Estimated by a model fitted to DFT

ML-r²SCAN+rVV10 run on Cmcm SrSn(111)/P4/mmm MnIr(112) junction finished: ideal work of separation = 2.5 J/m²
ML-r²SCAN+rVV10 run on Al(001) on N-ended TaN(0001) (tungsten carbide structure) (remark: this method has passed no lab check, and failed one on pairs that react) finished: ideal work of separation = 4.8 J/m²
ML-r²SCAN+rVV10 run on Fm-3m NbN(100) on Fd-3m NdPt2(110) finished: ideal work of separation = 2.1 J/m²
ML-r²SCAN+rVV10 run on Pm3̄m LaSn₃(110)/Pm3̄m SrTiO₃(110) junction (remark: this method failed a lab check: work of separation) finished: ideal work of separation = 1.2 J/m²
ML-r²SCAN+rVV10 run on Cmcm CaTi₂O₄(001)/R3̄ CaPdF₆(011̄2) junction (remark: this method failed a lab check: work of separation) finished: ideal work of separation = 5.1 J/m²
ML-r²SCAN+rVV10 run on Fd3̄m ZrMo₂(111)/C2/c Nb₂O₅(100) junction (remark: this method failed a lab check: work of separation) finished: ideal work of separation = 3.7 J/m²
ML-r²SCAN+rVV10 run on P6₃/mmc Tl(101̄1)/Fm3̄m PrH₂(111) junction finished: ideal work of separation = 1 J/m²
ML-r²SCAN+rVV10 run on Im3̄m Li(100)/Pm3̄m CoGa(111) junction finished: ideal work of separation = 2.6 J/m²
ML-r²SCAN+rVV10 run on P63/mmc Ti2AlC(0001) on P-1 CaGe2O5(010) (remark: this method failed a lab check: work of separation) finished: ideal work of separation = 2.8 J/m²
ML-r²SCAN+rVV10 run on I41/amd Sn(101) on Fm-3m Rh(111) finished: ideal work of separation = 3.2 J/m²
ML-r²SCAN+rVV10 run on I4/m Nb₅Te₄(110)/P6₃/mmc Os(0001) junction finished: ideal work of separation = 2.3 J/m²
ML-r²SCAN+rVV10 run on Pm3̄m MgPd(110)/F4̄3m AgI(110) junction (remark: this method failed a lab check: work of separation) finished: ideal work of separation = 1 J/m²
ML-r²SCAN+rVV10 run on Pm3̄m LaZn(111)/Pnma LaGaO₃(110) junction (remark: this method failed a lab check: work of separation) finished: ideal work of separation = 2.2 J/m²
ML-r²SCAN+rVV10 run on Fd3̄m NdMg₂(110)/I4/mcm CoSn₂(101) junction finished: ideal work of separation = 2.2 J/m²
ML-r²SCAN+rVV10 run on P2₁/m TiS₃(101̄)/F4̄3m CuCl(110) junction finished: ideal work of separation = 0.3 J/m²
ML-r²SCAN+rVV10 run on Pm3̄m ScRh₃(111)/R3̄c IrF₃(0001) junction (remark: this method failed a lab check: work of separation) finished: ideal work of separation = 3.3 J/m²
ML-r²SCAN+rVV10 run on Fm3̄m Pd(100)/I4/mcm Pt₃Ge(211) junction finished: ideal work of separation = 3.6 J/m²
ML-r²SCAN+rVV10 run on Fm-3m Ag(100) on Pm-3m TbMg(100) finished: ideal work of separation = 2.3 J/m²
ML-r²SCAN+rVV10 run on Ta(110) on V2C(110) (ζ-Fe2N structure) (remark: this method has passed no lab check, and failed one on pairs that react) finished: ideal work of separation = 4.7 J/m²
ML-r²SCAN+rVV10 run on P6/mmm TaB₂(0001)/P6₃/m Nb₃S₄(101̄0) junction finished: ideal work of separation = 2.5 J/m²
ML-r²SCAN+rVV10 run on Fm3̄m CeO₂(111)/R3̄m TlErS₂(0001) junction finished: ideal work of separation = 0.3 J/m²
ML-r²SCAN+rVV10 run on P63/mmc Ru(10-10) on P63/mmc Nb2AlC(0001) finished: ideal work of separation = 6.2 J/m²
ML-r²SCAN+rVV10 run on P21/m ZrSe3(001) on Pnma GdAlO3(001) finished: ideal work of separation = 0.6 J/m²
ML-r²SCAN+rVV10 run on Fm3̄m Pd(111)/P2₁2₁2₁ BaSiO₃(001) junction (remark: this method failed a lab check: work of separation) finished: ideal work of separation = 0.9 J/m²